Neural-network predictions for possibly hypothetical materials (not first-principles results).

Within ML-r2SCAN meta-GGA, the (100) surface plane of LaThCo4 (F-43m, cubic) is found to have an adsorption energy E_ads of O at the r2SCAN level of -2.44 eV.
The (113) surface plane of La2Pd4InGe3 (P-4m2, tetragonal) was studied in ML-RPBE, where its *CO adsorption energy ΔE from RPBE equals -0.76 eV.
Within ML-RPBE, the (10-10) surface plane of Ba3SnSb2O9 (P-3m1, trigonal) is found to have an Ead of H using RPBE of -0.53 eV.
Within an ML model of the study of adsorption in HSE06+D4 (starting from r2SCAN's structures), the (10-10) surface plane of Ti5Mo2Zn2C6 (R-3m, rhombohedral) is found to have a hydrogen adsorption energy E_ads at the HSE06-D4 level of -0.98 eV.
The (10-10) surface of Ni8FeS8 (P63/m) was studied in ML-r2SCAN meta-GGA, where its adsorption energy E_ads of C at the r2SCAN level equals 3.26 eV.
Within ML-RPBE, the (211) surface plane of SrRu2Zn2B (P4/mmm, tetragonal) is found to have an Ead of H using RPBE of -0.71 eV.
The (010) surface plane of V6O13 (Cm, monoclinic) was studied in ML-RPBE, where its Ead of Cl using RPBE equals -0.62 eV.
Within ML-r2SCAN meta-GGA, the (100) surface plane of Ag6Zn5Sn (P2/m, monoclinic) is found to have an adsorption energy E_ads of H at the r2SCAN level of 0.22 eV.
The (100) surface plane of Sc3NbMn8 (P1, triclinic) was studied in ML-RPBE, where its Ead of N using RPBE equals -2.21 eV.
Within ML-RPBE, the (321) surface plane of bcc V is found to have a *OH adsorption energy ΔE from RPBE of -1.78 eV.
Within ML-RPBE, the (100) surface plane of NaCoGe2 (P21/m, monoclinic) is found to have an Ead of N using RPBE of 0.79 eV.
Within an ML model of the study of adsorption in HSE06+D4 (starting from r2SCAN's structures), the (110) surface of SrCaW2O8 (I-4) is found to have a fluorine adsorption energy E_ads at the HSE06-D4 level of 1.46 eV.
Within ML-r2SCAN meta-GGA, the (01-12) surface of Ni3AgZn4 (R-3m) is found to have a ΔE_ads(NH3) at the r²SCAN level of -0.70 eV.
Within ML-r2SCAN meta-GGA, the (001) surface plane of Ca6Zn12Si6Ge9W4Au18 (Cmm2, orthorhombic) is found to have an adsorption energy E_ads of H at the r2SCAN level of -0.18 eV.
Within ML-RPBE, the (10-11) surface of Sc2GaS (P63/mmc) is found to have an Ead of N using RPBE of -1.48 eV.
The (-211) surface of CdFe2(SeO4)4 (P-1) was studied in an ML model of the study of adsorption in HSE06 (starting from r2SCAN's structures), where its energy of adsorption of NH3 from the Heyd–Scuseria–Ernzerhof (HSE06) functional equals -1.30 eV.
Within an ML model of the study of adsorption in HSE06+D4 (starting from r2SCAN's structures), the (110) surface plane of Ge2BSb (I-42d, tetragonal) is found to have a hydrogen adsorption energy E_ads at the HSE06-D4 level of -0.57 eV.
Within ML-RPBE, the (100) surface of Hf4C2O (C2/m) is found to have an Ead of H using RPBE of -1.28 eV.
Within ML-RPBE, the (111) surface plane of Pt5TlSb (P4/mmm, tetragonal) is found to have an Ead of O using RPBE of 1.22 eV.
The (11-21) surface plane of TiRuTe (P-62m, hexagonal) was studied in an ML model of the study of adsorption in HSE06+D4 (starting from r2SCAN's structures), where its oxygen adsorption energy E_ads at the HSE06-D4 level equals -1.76 eV.
Within an ML model of the study of adsorption in HSE06 (starting from r2SCAN+rVV10's structures), the (100) surface of Ce3Cu2Se8 (P-43m) is found to have an energy of adsorption of CO from the Heyd–Scuseria–Ernzerhof (HSE06) functional of -0.45 eV.
The (001) surface plane of Ir6Pd2In8Br3 (P-1, triclinic) was studied in an ML model of the study of adsorption in HSE06 (starting from r2SCAN's structures), where its DFT-HSE06 adsorption energy of atomic hydrogen equals -0.50 eV.
Within an ML model of the study of adsorption in HSE06+D4 (starting from r2SCAN's structures), the (110) surface plane of Ti2NbIn (Cmcm, orthorhombic) is found to have a fluorine adsorption energy E_ads at the HSE06-D4 level of -2.42 eV.
The (110) surface of Zr3MoC4 (Pm-3m) was studied in ML-RPBE, where its Ead of O using RPBE equals -0.85 eV.
Within ML-RPBE, the (110) surface plane of Rh2FeSn (Fm-3m, cubic) is found to have a *OH adsorption energy ΔE from RPBE of 0.09 eV.
The (110) surface plane of IrTe2 (C2/m, monoclinic) was studied in ML-RPBE, where its Ead of N using RPBE equals 1.90 eV.
Within ML-r2SCAN meta-GGA, the (20-1) surface of Y6PtTe5 (C2/m) is found to have a ΔE_ads(CO) at the r²SCAN level of -1.60 eV.
Within ML-RPBE, the (10-14) surface plane of ScVC2 (R-3m, rhombohedral) is found to have a *OH adsorption energy ΔE from RPBE of -0.37 eV.
Within ML-r2SCAN meta-GGA, the (1-21) surface plane of Si13Cr2 (P-1, triclinic) is found to have an adsorption energy E_ads of O at the r2SCAN level of -1.41 eV.
The (001) surface plane of Dy2PdSi (P21/m, monoclinic) was studied in ML-BEEF-vdW, on RPBE's structures, where its CO adsorption energy (BEEF-vdW) equals -1.50 eV.
Within ML-RPBE, the (101) surface plane of K2Al4Fe3Ge6 (I4/mmm, tetragonal) is found to have an Ead of C using RPBE of 2.83 eV.
Within ML-r2SCAN meta-GGA, the (010) surface plane of Sc2Ge3 (Cmce, orthorhombic) is found to have an adsorption energy E_ads of C at the r2SCAN level of 2.56 eV.